(130)-oriented BaSn2O3 surface (space group Cmcm) by ML-r2SCAN+U -> ionization potential (IP) 3.87 eV
(001)-oriented Na3CaAsO5 surface (space group P-1) by ML-r2SCAN meta-GGA -> ionization potential (IP) 4.14 eV
(001)-oriented LaPS surface (space group Pnma) by ML-r2SCAN meta-GGA -> ionization potential (IP) 5.27 eV
(211)-oriented SiTcO4 surface (space group P4/mbm) by ML-r2SCAN meta-GGA -> ionization potential (IP) 6.26 eV
(100)-oriented Ru3Mn3Ti6O16 surface (space group P21) by ML-r2SCAN meta-GGA -> ionization potential (IP) 3.89 eV
C6H20N2O8P2 (space group P21/c), (10-1) surface by ML-r2SCAN meta-GGA -> ionization potential (IP) 6.45 eV
(101)-oriented Cs3NaHf2O6 surface (space group Ima2) by ML-r2SCAN meta-GGA -> ionization potential (IP) 3.33 eV
(001)-oriented tantalum oxyphosphate surface (space group C2/m) by ML-r2SCAN meta-GGA -> ionization potential (IP) 8.72 eV
Os3Al2Ge2Si (space group P-4n2), (001) surface by ML-r2SCAN meta-GGA -> ionization potential (IP) 4.56 eV
NaSr3AsO6 (space group R-3c), (11-20) surface by ML-r2SCAN meta-GGA -> ionization potential (IP) 3.57 eV
(100)-oriented RuSbTe surface (space group P21/c) by ML-r2SCAN meta-GGA -> ionization potential (IP) 4.98 eV
(0001)-oriented Na3ScV2O8 surface (space group P-3m1) by ML-r2SCAN meta-GGA -> ionization potential (IP) 6.68 eV
(110)-oriented RbHg5Br11 surface (space group C2/m) by ML-r2SCAN+rVV10 -> ionization potential (IP) 6.89 eV
(111)-oriented BaGa2As2 surface (space group P2/m) by ML-r2SCAN meta-GGA -> ionization potential (IP) 3.44 eV
(11-1)-oriented Sr3Ca2Si2N6 surface (space group C2/c) by ML-r2SCAN meta-GGA -> ionization potential (IP) 2.25 eV
(001)-oriented CdSiSe2(SeH)2 surface (space group P21/c) by ML-r2SCAN+rVV10 -> ionization potential (IP) 5.99 eV
(111)-oriented Al2Si2O7 surface (space group P21/c) by ML-r2SCAN meta-GGA -> ionization potential (IP) 7.74 eV
NaPO3 (space group Pnma), (102) surface by ML-r2SCAN meta-GGA -> ionization potential (IP) 6.63 eV
(010)-oriented Na2AgTaO4 surface (space group P2/c) by ML-r2SCAN meta-GGA -> ionization potential (IP) 4.47 eV
Cd3Mn3(AsO4)4 (space group P21/c), (001) surface by ML-r2SCAN+U -> ionization potential (IP) 6.05 eV
Hg2AsI (space group I-42d), (110) surface by ML-r2SCAN+rVV10 -> ionization potential (IP) 5.44 eV
Ba2Ca2YGaTe6 (space group C2), (001) surface by ML-r2SCAN+rVV10 -> ionization potential (IP) 4.19 eV
Ba2Hf7O16 (space group R-3), (11-23) surface by ML-r2SCAN meta-GGA -> ionization potential (IP) 6.27 eV
(3-1-21)-oriented NaAl(CO3)2 surface (space group R-3) by ML-r2SCAN meta-GGA -> ionization potential (IP) 6.89 eV
(21-1)-oriented ZrTh3O8 surface (space group P4/nbm) by ML-r2SCAN meta-GGA -> ionization potential (IP) 6.21 eV
(110)-oriented Cs10AsNSe8Cl4 surface (space group Imm2) by ML-r2SCAN meta-GGA -> ionization potential (IP) 4.04 eV
(10-12)-oriented Ge2TeO6 surface (space group P31m) by ML-r2SCAN meta-GGA -> ionization potential (IP) 6.74 eV
(001)-oriented Mn3Zn9Te8S4 surface (space group P-1) by ML-r2SCAN meta-GGA -> ionization potential (IP) 5.48 eV
(010)-oriented iron(III) niobate surface (space group Cmmm) by ML-r2SCAN meta-GGA -> ionization potential (IP) 7.02 eV
(001)-oriented AgCu2TaSe4 surface (space group P-42m) by ML-r2SCAN meta-GGA -> ionization potential (IP) 4.29 eV
(210)-oriented LaMg3As3 surface (space group Pnma) by ML-r2SCAN meta-GGA -> ionization potential (IP) 4.43 eV
(001)-oriented Hg3CdS4 surface (space group I-42m) by ML-r2SCAN meta-GGA -> ionization potential (IP) 5.80 eV